ML-DFT (r2SCAN) gives IrIn$_2$CaO$_6$ in Pba2 a bandgap pressure coefficient α$_P$ of -5 meV/GPa.